# Properties predicted by machine learning

When interstitial H in La4N2S3 (C2/c) (in the growth that favours it most) is calculated with ML-r2SCAN+rVV10 with HSE06 band edges (remark: further charges may be stable), the formation energy with Fermi level in mid gap is 0.06 eV.
We ran ML-r2SCAN+rVV10 with HSE06 band edges on the point defect Al_Mg in SnMgCs2Te4 (C2/c, No. 15) (in the growth that favours it most) (remark: further charges may be stable) and found that its formation energy with Fermi level in mid gap is 0.19 eV.
We ran ML-r2SCAN with HSE06 band edges on interstitial H in Ca3(PO4)2 (R-3m) (in the growth that favours it most) (remark: further charges may be stable) and found that its formation energy with Fermi level in mid gap is 1.93 eV.
When F on O's site in Ba2Si3O8 (P21) (in the growth that favours it most) is calculated with ML-r2SCAN with HSE06 band edges (remark: further charges may be stable), the formation energy with Fermi level in mid gap is 0.48 eV.
We ran ML-r2SCAN with HSE06 band edges on the point defect Se_Bi in BiNaSe2 (R-3m, No. 166) (in the growth that favours it most) (remark: further charges may be stable) and found that its formation energy with Fermi level in mid gap is 1.24 eV.
We ran ML-r2SCAN with HSE06 band edges on the point defect O_F in Al2InF9 (P321, No. 150) (in the growth that favours it most) (remark: further charges may be stable) and found that its formation energy with Fermi level in mid gap is 2.08 eV.
We ran ML-r2SCAN with HSE06 band edges on the point defect Rh_B in CaB4O7 (Pmn21, No. 31) (in the growth that favours it most) (remark: further charges may be stable) and found that its formation energy with Fermi level in mid gap is 2.84 eV.
We ran ML-r2SCAN with HSE06 band edges on the point defect Be_Al in AlN (P63mc, No. 186) (in the growth that favours it most) (remark: further charges may be stable) and found that its formation energy with Fermi level in mid gap is 1.05 eV.
When the point defect Na_Ge in NaGeS2 (P-1, No. 2) (in the growth that favours it most) is calculated with ML-r2SCAN with HSE06 band edges (remark: further charges may be stable), the formation energy with Fermi level in mid gap is 1.64 eV.
We ran an ML model of the study of a defect (r2SCAN, against HSE06's band edges) on interstitial H in CaGa2O4 (P21/c) (remark: further charges may be stable) and found that its defect's formation energy in mid-gap, under the growth that favours it is 0.10 eV.
We ran an ML model of the study of a defect (r2SCAN+rVV10, against HSE06's band edges) on the point defect H_i in IrSb3 (Im-3, No. 204) (remark: further charges may be stable) and found that its defect's formation energy in mid-gap, under the growth that favours it is 1.39 eV.
We ran ML-r2SCAN with HSE06 band edges on interstitial O in Mg2Sn3O8 (P63mc) (in the growth that favours it most) (remark: further charges may be stable) and found that its formation energy with Fermi level in mid gap is 2.89 eV.
When the point defect C_Si in SiC (F-43m, No. 216) (in the growth that favours it most) is calculated with ML-r2SCAN with HSE06 band edges (remark: further charges may be stable), the formation energy with Fermi level in mid gap is 3.29 eV.
When the point defect B_i in BVO4 (I-4, No. 82) (in the growth that favours it most) is calculated with ML-r2SCAN with HSE06 band edges (remark: further charges may be stable), the formation energy with Fermi level in mid gap is 2.02 eV.
We ran ML-r2SCAN with HSE06 band edges on the point defect In_Ge in InLiGeS4 (I-4, No. 82) (in the growth that favours it most) (remark: further charges may be stable) and found that its formation energy with Fermi level in mid gap is 0.53 eV.
When the point defect Ta_Zn in ordered Mg0.25Zn0.75S (P-43m, No. 215) (in the growth that favours it most) is calculated with ML-r2SCAN with HSE06 band edges (remark: further charges may be stable), the formation energy with Fermi level in mid gap is 1.75 eV.
We ran ML-r2SCAN+rVV10 with HSE06 band edges on interstitial Mg in HgMg2Se3 (Cc) (in the growth that favours it most) (remark: further charges may be stable) and found that its formation energy with Fermi level in mid gap is 1.22 eV.
We ran ML-r2SCAN with HSE06 band edges on Bi on Se's site in Zr2N2Se (P63/mmc) (in the growth that favours it most) (remark: further charges may be stable) and found that its formation energy with Fermi level in mid gap is 1.85 eV.
We ran an ML model of the study of a defect (r2SCAN, against HSE06's band edges) on the point defect F_i in Cu2SiTe3 (Cc, No. 9) (remark: further charges may be stable) and found that its defect's formation energy in mid-gap, under the growth that favours it is 1.12 eV.
When the point defect Li_Mg in Al2Mg2Te2SeS2 (P-3m1, No. 164) is calculated with an ML model of the study of a defect (r2SCAN+rVV10, against HSE06's band edges, with one trapped carrier's self-interaction removed) (remark: further charges may be stable), the defect's formation energy in mid-gap, under the growth that favours it is 0.62 eV.
We ran ML-r2SCAN with HSE06 band edges on interstitial Sn in Tb2Hf3Sn3O15 (P321) (in the growth that favours it most) (remark: further charges may be stable) and found that its formation energy with Fermi level in mid gap is 1.88 eV.
When the point defect Si_Ga in ordered Ga0.75Al0.25As (P-43m, No. 215) is calculated with an ML model of the study of a defect (r2SCAN, against HSE06's band edges) (remark: further charges may be stable), the defect's formation energy in mid-gap, under the growth that favours it is 0.37 eV.
When the point defect P_O in InSiO3 (P-31m, No. 162) (in the growth that favours it most) is calculated with ML-r2SCAN with HSE06 band edges (remark: further charges may be stable), the formation energy with Fermi level in mid gap is 4.65 eV.
When the point defect Co_i in Sn3GeO5 (P21, No. 4) is calculated with an ML model of the study of a defect (r2SCAN, against HSE06's band edges) (remark: further charges may be stable), the defect's formation energy in mid-gap, under the growth that favours it is 1.81 eV.
We ran ML-r2SCAN with HSE06 band edges on the point defect Si_Ca in Y2Ca3Si3O12 (I41/acd, No. 142) (in the growth that favours it most) (remark: further charges may be stable) and found that its formation energy with Fermi level in mid gap is 1.81 eV.
We ran ML-r2SCAN with HSE06 band edges on the point defect Sb_Ge in ordered ZnGe0.5Si0.5P2 (I-4, No. 82) (in the growth that favours it most) (remark: further charges may be stable) and found that its formation energy with Fermi level in mid gap is 1.13 eV.
When the point defect P_i in ordered Cd0.25Zn0.75Se (P-43m, No. 215) is calculated with an ML model of the study of a defect (r2SCAN, against HSE06's band edges) (remark: further charges may be stable), the defect's formation energy in mid-gap, under the growth that favours it is 2.81 eV.
When F on Te's site in Mg3Cd3TeSe4S (P-1) (in the growth that favours it most) is calculated with ML-r2SCAN+rVV10 with HSE06 band edges (remark: further charges may be stable), the formation energy with Fermi level in mid gap is 1.21 eV.
We ran ML-r2SCAN with HSE06 band edges on the point defect N_Bi in BiPdY (F-43m, No. 216) (in the growth that favours it most) (remark: further charges may be stable) and found that its formation energy with Fermi level in mid gap is 4.31 eV.
We ran ML-r2SCAN+rVV10 with HSE06 band edges on the point defect Mn_Ga in GaMnAgTe3 (Cm, No. 8) (in the growth that favours it most) (remark: further charges may be stable) and found that its formation energy with Fermi level in mid gap is -0.06 eV.
When the point defect S_Hf in HfMgS2 (P63/mmc, No. 194) (in the growth that favours it most) is calculated with ML-r2SCAN+rVV10 with HSE06 band edges (remark: further charges may be stable), the formation energy with Fermi level in mid gap is 3.33 eV.
When the point defect Ge_Ga in GaP (F-43m, No. 216) (in the growth that favours it most) is calculated with ML-r2SCAN with HSE06 band edges (remark: further charges may be stable), the formation energy with Fermi level in mid gap is 0.37 eV.